Approximate values from a learned model for real and hypothetical materials (not first-principles results)

C7HClKNO4 in P21/c, #14 by ML-G0W0 with spin-orbit coupling -> predicted VBM–CBM gap 4.1 eV